Estimated by a model fitted to DFT

ML-predicted r2SCAN+rVV10 predicts that Ba(110) bonded to KBr(001) (remark: this method failed a lab check: a work of adhesion's change between two substrates) has a work of separation of 0.24 J/m².

ML-predicted r2SCAN+rVV10 predicts that W2B(101) deposited on HgPo(100) has a work of separation of 2.27 J/m².